Estimates from a network trained on simulations (not calculations)

Calculations on FMnP2 [P4/nmm] with ML-r²SCAN yield a mass per unit volume of 3.82 g cm⁻³.
With ML-r²SCAN, we obtain for HfTi4AlZnAu3 [P1] an average speed of sound of 2.61 km s⁻¹.
With ML-r²SCAN, we obtain for Sr3La2UN6 [C2/m] a predicted spin-orbit-corrected direct band-gap energy of 1.27 eV.
Calculations on Cs6K4Bi2Sb3Br25 [Pnma] with ML-r²SCAN shifted to the HSE06 gap + spin-orbit coupling yield a theoretical maximum power conversion efficiency of a 0.5 μm thick solar cell from direct absorption of 9.3 %.
With ML-r²SCAN+rVV10, we obtain for BaTiTe3 [P6_3/mmc] an optical absorption per unit volume of a small spherical particle in water between 400 and 700 nm of 12.7 μm²/μm³.
Calculations on La3CoSn [P21/m] with ML-r²SCAN yield a Fermi-surface rms average of vF of 2.61 ×10⁵ m/s.
Calculations on Co2Ni5Fe [Immm] with ML-r²SCAN yield a ħω_p,min of 5.69 eV.
Calculations on ScNi3H [Pm-3m] with ML-r²SCAN yield an atomisation energy per atom of 4.45 eV atom⁻¹.
Calculations on (BaH4)2C8O4F4 [C2/m] with ML-HSE yield a predicted smallest direct gap of 5.43 eV.
With ML-r²SCAN, we obtain for Y3RuNi8 [R3m] a minimum Drude plasma frequency over polarization directions of 2.09 eV.
With ML-r²SCAN + spin-orbit coupling, we obtain for Pr2MgO4 [I4/mmm] a spin-splitting energy ΔE (CB) of 0.0 meV.
Calculations on Ra2CeO4 [Pbam] with ML-r²SCAN yield a Debye temperature θD from the average phonon frequency of 413 K.
With ML-PBEsol+U, we obtain for SrHf(PO4)2 [C2/m] a sum of IR intensities of 10271 km/mol.
With ML-r²SCAN, we obtain for HfSc6Sb [P4/mmm] an Im ε_inter at ħω = 1.5 eV of 23.1.
Calculations on Rb2Ce2S5 [Cmce] with ML-r²SCAN+rVV10 yield a predicted V(∂Eg^dir/∂V) of -0.16 eV.
Calculations on ordered In0.75Ga1.25O3 [Ia-3d] with ML-r²SCAN yield a bulk modulus under hydrostatic loading of 180 GPa.
Calculations on C19H15OP [P-1] with ML-r²SCAN yield a predicted slope of Eg versus the natural logarithm of volume of 1.18 eV.
Calculations on Pb5Hf3Ti2O15 [Cm] with ML-r²SCANh, of the electrons alone, at long wavelengths yield a refraction index of 2.34.
With ML-r²SCAN, we obtain for MgCrTiO6 [P4_2nm] an energy change from FM to the most stable non-FM ordering of 1 meV per magnetic atom.
Calculations on SrY2ScCo [P4/mmm] with ML-r²SCAN yield a maximum plasma energy ħω_p of 2.52 eV.
With ML-r²SCAN+rVV10, we obtain for Ce3YO [Pm-3m] a θD of 266 K.
With ML-r²SCAN+U, we obtain for Y3Al2Bi4F27 [Pmm2] a minimal lattice thermal conductivity (k_min) of 0.85 W/mK.
With ML-r²SCAN+U, we obtain for MnNiO3 [P63/mmc] an energy offset ΔE to the next same-spin valence band of 0.005 eV.
With ML-r²SCAN, we obtain for CaPdGaGe [R3m] a minimum Drude plasma frequency over polarization directions of 4.03 eV.